Estimated by a model fitted to DFT

We ran estimated r2SCAN+rVV10 on a film of trigonal MgO2H2 (0001) on orthorhombic CaTiO3 (001) and found that its work of separation W_sep is 0.54 J m⁻².
When a film of hexagonal KSnAs (10-10) on chalcopyrite CuInTe2 (001) is calculated with estimated r2SCAN+rVV10, the work of separation W_sep is 0.78 J m⁻².
When a film of orthorhombic Zn2SnO4 (010) [spinel (110)] on tetragonal FeGa3 (101) is calculated with estimated r2SCAN+rVV10, the work of separation W_sep is 2.9 J m⁻².
When P63/mmc Re(10-11) on Pmc21 AlGaN2(100) [wurtzite (11-20)] is calculated with estimated r2SCAN+rVV10 (remark: this method failed a lab check: work of separation), the work of separation W_sep is 3.08 J m⁻².
We ran estimated r2SCAN+rVV10 on a film of fcc Co (100) on hexagonal HfB2 (0001) and found that its work of separation W_sep is 5.2 J m⁻².
When a film of orthorhombic Sb2Se3 (100) on cubic Li2Te (110) is calculated with estimated r2SCAN+rVV10, the work of separation W_sep is 0.25 J m⁻².
When a film of cubic LaSn3 (111) on tetragonal Sm2O2Te (101) is calculated with estimated r2SCAN+rVV10 (remark: this method failed a lab check: work of separation), the work of separation W_sep is 0.78 J m⁻².
We ran estimated r2SCAN+rVV10 on a film of orthorhombic CsS (011) on tetragonal ZnSnAs2 (110) and found that its work of separation W_sep is 0.39 J m⁻².
When P42/mnm IrO2(101) on I-42d CuInSe2(110) is calculated with estimated r2SCAN+rVV10 (remark: this method failed a lab check: work of separation), the work of separation W_sep is 1.08 J m⁻².
We ran estimated r2SCAN+rVV10 on a film of rhombohedral MoS2 (0001) on orthorhombic Sr2Ta2O7 (010) and found that its work of separation W_sep is 0.36 J m⁻².
When a film of rock-salt PaAs (100) on rhombohedral PdCoO2 (01-12) is calculated with estimated r2SCAN+rVV10, the work of separation W_sep is 2.73 J m⁻².
We ran estimated r2SCAN+rVV10 on P63/mmc MnAs(10-10) on P4/nmm ThOTe(001) (remark: this method failed a lab check: work of separation) and found that its work of separation W_sep is 0.36 J m⁻².
When a film of cubic PtAl (110) on cubic KBr (110) is calculated with estimated r2SCAN+rVV10 (remark: this method failed a lab check: work of separation), the work of separation W_sep is 0.71 J m⁻².
We ran estimated r2SCAN+rVV10 on a film of orthorhombic Y3Ge5 (011) on cubic YP (100) and found that its work of separation W_sep is 1.34 J m⁻².
When a film of orthorhombic Sr3GeO (001) on cubic InAs (110) is calculated with estimated r2SCAN+rVV10, the work of separation W_sep is 1.27 J m⁻².
We ran estimated r2SCAN+rVV10 on a film of hexagonal Ti2GaC (0001) on SiO2 (001) [P41212] (remark: this method failed a lab check: work of separation) and found that its work of separation W_sep is 3.09 J m⁻².
We ran estimated r2SCAN+rVV10 on a film of tetragonal HfSiS (001) on tetragonal Ni2B (110) and found that its work of separation W_sep is 2.06 J m⁻².
When a film of cubic Fe (100) on C15 NdMg2 (100) is calculated with estimated r2SCAN+rVV10, the work of separation W_sep is 2.77 J m⁻².
We ran estimated r2SCAN+rVV10 on a film of cubic Cs2GeF6 (110) on cubic HfPdSn (110) and found that its work of separation W_sep is 0.78 J m⁻².
We ran estimated r2SCAN+rVV10 on a film of cubic BaO (100) on rhombohedral LaCuO2 (01-12) and found that its work of separation W_sep is 0.87 J m⁻².
We ran estimated r2SCAN+rVV10 on I4/mcm Pt3Ge(211) on I4/mmm La2BiO2(103) and found that its work of separation W_sep is 1.82 J m⁻².
When a film of hexagonal Nb5N6 (10-12) on orthorhombic Cu3Ge (100) is calculated with estimated r2SCAN+rVV10, the work of separation W_sep is 1.8 J m⁻².
When Cmcm HfSi2(021) on Fm-3m AcH2(110) is calculated with estimated r2SCAN+rVV10, the work of separation W_sep is 1.37 J m⁻².
When a film of rhombohedral Ba2BiSbO6 (0001) on tetragonal CuAlS2 (101) is calculated with estimated r2SCAN+rVV10, the work of separation W_sep is 0.56 J m⁻².